triclinic HfZrO4(101) [baddeleyite (-101)]/trigonal CuScS2(11-20) interface by ML-r²SCAN+rVV10 with HSE06 band edges → valence band offset (HfZrO4 relative to CuScS2) -2.87 eV
Ga (Im-3m), dilute Cu solute by ML-r²SCAN → dissolution energy from the elemental solute 0.14 eV
non-crystalline Ni57B20W23 by ML-r²SCAN (remark: a learned potential made the glass) → density ρ 12.00 g cm⁻³
VSe2/single-layer SnO by ML-r²SCAN+rVV10 → rigid work of separation 0.24 J m⁻²